ML estimates for real and hypothetical materials (not simulated directly)

formula; space group; case; method; result
Cs2Te2S; P21; -; ML-r2SCAN meta-GGA; direction-averaged phonon thermal conductivity of the isotopically pure crystal at 300 K from the Boltzmann transport equation with r2SCAN 0.4 W m-1 K-1
monoclinic Ba3La4O9; Cc; -; ML-r2SCAN meta-GGA; direction-averaged phonon thermal conductivity of the isotopically pure crystal at 300 K from the Boltzmann transport equation with r2SCAN 1.2 W m-1 K-1
monoclinic Ba32Nd2O4SeTe30; P21; at 300 K; ML-r2SCAN meta-GGA; monoisotopic lattice thermal conductivity 0.8 W m-1 K-1
monoclinic Ac2BiRb3Se6; C2/m; temperature: 300; ML-r²SCAN+rVV10; direction-averaged phonon thermal conductivity of the isotopically pure crystal at 300 K from the Boltzmann transport equation with r2SCAN 1.2 W m-1 K-1
monoclinic AlFeGd2O6; P21/c; at 300 K; ML-r²SCAN+U; monoisotopic lattice thermal conductivity 6 W m-1 K-1
orthorhombic NaSe3TlZr; Cmcm; -; ML-r2SCAN meta-GGA; direction-averaged phonon thermal conductivity of the isotopically pure crystal at 300 K from the Boltzmann transport equation with r2SCAN 0.8 W m-1 K-1
monoclinic Ga2In2SiTe4; C2; at 300 K; ML-r²SCAN+rVV10; monoisotopic lattice thermal conductivity 4 W m-1 K-1
orthorhombic AsCoS; Pbca; temperature: 300; ML-r2SCAN meta-GGA; direction-averaged phonon thermal conductivity of the isotopically pure crystal at 300 K from the Boltzmann transport equation with r2SCAN 27 W m-1 K-1
Ge4Se3S; Pm; temperature: 300; ML-r²SCAN+rVV10; direction-averaged phonon thermal conductivity of the isotopically pure crystal at 300 K from the Boltzmann transport equation with r2SCAN 4 W m-1 K-1
monoclinic LaO9Ta3; P21/m; -; ML-r2SCAN meta-GGA; direction-averaged phonon thermal conductivity of the isotopically pure crystal at 300 K from the Boltzmann transport equation with r2SCAN 3.0 W m-1 K-1
Ba4US3O16; P63mc; at 300 K; ML-r2SCAN meta-GGA; monoisotopic lattice thermal conductivity 0.9 W m-1 K-1
ZnBe13S15; P3m1; temperature: 300; ML-r2SCAN meta-GGA; direction-averaged phonon thermal conductivity of the isotopically pure crystal at 300 K from the Boltzmann transport equation with r2SCAN 36 W m-1 K-1
tetragonal C3Sc4; P42nm; at 300 K; ML-r2SCAN meta-GGA; monoisotopic lattice thermal conductivity 9 W m-1 K-1
monoclinic Al4CsIrS2Te6; P21/m; at 300 K; ML-r2SCAN meta-GGA; monoisotopic lattice thermal conductivity 1.0 W m-1 K-1
trigonal H2MgO2; P-3m1; -; ML-r2SCAN meta-GGA; direction-averaged phonon thermal conductivity of the isotopically pure crystal at 300 K from the Boltzmann transport equation with r2SCAN 17 W m-1 K-1
orthorhombic Se3Zn4; Pnnm; at 300 K; ML-r²SCAN+rVV10; monoisotopic lattice thermal conductivity 1.1 W m-1 K-1
HfIrZnAl; F-43m; -; ML-r2SCAN meta-GGA; direction-averaged phonon thermal conductivity of the isotopically pure crystal at 300 K from the Boltzmann transport equation with r2SCAN 4 W m-1 K-1
monoclinic AsCdGeP; Pc; temperature: 300; ML-r2SCAN meta-GGA; direction-averaged phonon thermal conductivity of the isotopically pure crystal at 300 K from the Boltzmann transport equation with r2SCAN 9 W m-1 K-1
tetragonal AsBa2Br; I-42d; -; ML-r²SCAN+rVV10; direction-averaged phonon thermal conductivity of the isotopically pure crystal at 300 K from the Boltzmann transport equation with r2SCAN 0.9 W m-1 K-1
tetragonal FePtSn2Ta2; I-42d; at 300 K; ML-r2SCAN meta-GGA; monoisotopic lattice thermal conductivity 12 W m-1 K-1
monoclinic AgCrS4Zr; P2/m; at 300 K; ML-r2SCAN meta-GGA; monoisotopic lattice thermal conductivity 1.4 W m-1 K-1
ZrTiS6; Pm; -; ML-r2SCAN meta-GGA; direction-averaged phonon thermal conductivity of the isotopically pure crystal at 300 K from the Boltzmann transport equation with r2SCAN 7 W m-1 K-1
YGaO3; P63cm; -; ML-r2SCAN meta-GGA; direction-averaged phonon thermal conductivity of the isotopically pure crystal at 300 K from the Boltzmann transport equation with r2SCAN 11 W m-1 K-1
cubic PbRb4Si3; P-43n; temperature: 300; ML-r2SCAN meta-GGA; direction-averaged phonon thermal conductivity of the isotopically pure crystal at 300 K from the Boltzmann transport equation with r2SCAN 0.32 W m-1 K-1
NaAg2B7BrO13; Cc; at 300 K; ML-r2SCAN meta-GGA; monoisotopic lattice thermal conductivity 1.8 W m-1 K-1
MgGaNTe; R3m; -; ML-r²SCAN+rVV10; direction-averaged phonon thermal conductivity of the isotopically pure crystal at 300 K from the Boltzmann transport equation with r2SCAN 25 W m-1 K-1
tetragonal CoCrO6Po; P42nm; at 300 K; ML-r²SCAN+U; monoisotopic lattice thermal conductivity 14 W m-1 K-1
cubic NiPbTi; F-43m; temperature: 300; ML-r²SCAN+rVV10; direction-averaged phonon thermal conductivity of the isotopically pure crystal at 300 K from the Boltzmann transport equation with r2SCAN 15 W m-1 K-1
triclinic ordered ScTe1.5S4.5As3; P1; -; ML-r²SCAN+rVV10; direction-averaged phonon thermal conductivity of the isotopically pure crystal at 300 K from the Boltzmann transport equation with r2SCAN 1.4 W m-1 K-1
tetragonal ordered Ga0.5Al0.5Sb; P-4m2; -; ML-r2SCAN meta-GGA; direction-averaged phonon thermal conductivity of the isotopically pure crystal at 300 K from the Boltzmann transport equation with r2SCAN 43 W m-1 K-1
LiCaAl3N4; I41/a; -; ML-r2SCAN meta-GGA; direction-averaged phonon thermal conductivity of the isotopically pure crystal at 300 K from the Boltzmann transport equation with r2SCAN 5 W m-1 K-1
orthorhombic ordered WSe0.5S1.5; Pmc21; at 300 K; ML-r2SCAN meta-GGA; monoisotopic lattice thermal conductivity 67 W m-1 K-1